Estimates for ideal, clean interfaces

When Pna21 CdP2(100) on Pm-3m PbTiO3(110) is calculated with estimated r²SCAN+rVV10, the interface separation energy is 0.89 J/m². When V (100) on top of Hf2Te (001) is calculated with estimated r²SCAN+rVV10, the interface separation energy is 2.29 J/m². We ran estimated r²SCAN+rVV10 on Sb2Se3 (100) on top of NaCl (110) and found that its interface separation energy is 0.24 J/m². We ran estimated r²SCAN+rVV10 on Ti5Al2C3 (0001) on top of PtSi (100) and found that its interface separation energy is 4.37 J/m². We ran estimated r²SCAN+rVV10 on Cmcm CaTi2O4(010) on P42/mnm MgF2(110) (remark: this method failed a lab check: work of separation) and found that its interface separation energy is 1.1 J/m². When TiB (001) on top of Ti5Si3 (10-10) is calculated with estimated r²SCAN+rVV10, the interface separation energy is 4.72 J/m². We ran estimated r²SCAN+rVV10 on Ti5Si4 (101) on top of RuGe (100) (remark: this method failed a lab check: work of separation) and found that its interface separation energy is 3.55 J/m². We ran estimated r²SCAN+rVV10 on P-4m2 InGaSb2(100) [zincblende (110)] on I4/mmm CaO2(001) and found that its interface separation energy is 1.28 J/m². We ran estimated r²SCAN+rVV10 on R-3m GeSb2Te4(0001) on I4/mmm BaO2(001) and found that its interface separation energy is 0.31 J/m². We ran estimated r²SCAN+rVV10 on LiCl (100) on top of MgAl2O4 (100) and found that its interface separation energy is 0.87 J/m². When CaAg (001) on top of Mo2N (001) is calculated with estimated r²SCAN+rVV10, the interface separation energy is 1.97 J/m². We ran estimated r²SCAN+rVV10 on Fm-3m Co2MnAl(100) on Pm-3m SmRh(100) and found that its interface separation energy is 4.28 J/m².